Surrogate-model predictions

| crystal | space group | case | method | migration barrier [eV] |
|---|---|---|---|---|
| hafnium dioxide (HfO2) | Pca2_1 | diffusion of interstitial Ag, polar orthorhombic, 2+ charge state | estimated r2SCAN meta-GGA | 1.69 |
| carborundum (SiC) | P6_3mc | V_Si-mediated Cr_Si diffusion, 4H, 1+ charge state | estimated r2SCAN meta-GGA | 5.28 |
| elemental silicon (Si) | Fd-3m | diffusion of interstitial Mn, diamond-cubic, 2+ charge state | ML-r2SCAN meta-GGA | 0.8 |
| CoSi2 | Fm-3m | O migration by the vacancy mechanism, fluorite-type, on Co's site, paired with a vacancy of Co | estimated r2SCAN meta-GGA | 3.38 |